Properties predicted by machine learning for real and hypothetical materials (not first-principles results):

ML-r²SCAN with spin–orbit coupling run on monoclinic C7Rb8Cl2O4 in C2 finished: r2SCAN gap with the coupling = 2.62 eV
ML-r²SCAN with spin–orbit coupling run on tetragonal Ca8As5Br in I-4 finished: r2SCAN gap with the coupling = 1.77 eV
ML-r²SCAN with spin–orbit coupling run on Nb3(P2O7)2 in P-1 finished: r2SCAN gap with the coupling = 0.49 eV
ML-r²SCAN with spin–orbit coupling run on K2Cu2TiSe4 in P42/mcm finished: r2SCAN gap with the coupling = 1.50 eV
ML-r²SCAN with spin–orbit coupling run on C10H4Br2O4S4 in R3m finished: r2SCAN gap with the coupling = 1.48 eV
ML-r²SCAN with spin–orbit coupling run on tetragonal SrPdF4 in I4/mcm finished: r2SCAN gap with the coupling = 1.74 eV
ML-r²SCAN with spin–orbit coupling run on Ca6In10S21 in C2/m finished: r2SCAN gap with the coupling = 1.73 eV
ML-r²SCAN with spin–orbit coupling run on triclinic CsAlAs2O7 in P-1 finished: r2SCAN gap with the coupling = 4.20 eV
ML-r²SCAN with spin–orbit coupling run on orthorhombic Rb8SiS6 in Pmn21 finished: r2SCAN gap with the coupling = 2.43 eV
ML-r²SCAN with spin–orbit coupling run on C9H9Cl2NO in P-1 finished: r2SCAN gap with the coupling = 3.32 eV
ML-r²SCAN with spin–orbit coupling run on monoclinic TlSr2ReN4 in P21/m finished: r2SCAN gap with the coupling = 2.26 eV
ML-r²SCAN with spin–orbit coupling run on C8H13Br2ClO in P21 finished: r2SCAN gap with the coupling = 4.28 eV
ML-r²SCAN with spin–orbit coupling run on RbNaTl2Cd2Se6 in P1 finished: r2SCAN gap with the coupling = 1.02 eV
ML-r²SCAN with spin–orbit coupling run on orthorhombic K8Ag3HgSBr13 in Pmma finished: r2SCAN gap with the coupling = 0.85 eV
ML-r²SCAN with spin–orbit coupling run on orthorhombic RbYCr2O8 in Pnma finished: r2SCAN gap with the coupling = 2.90 eV
ML-r²SCAN with spin–orbit coupling run on IrP2O7 in P21/c finished: r2SCAN gap with the coupling = 0.44 eV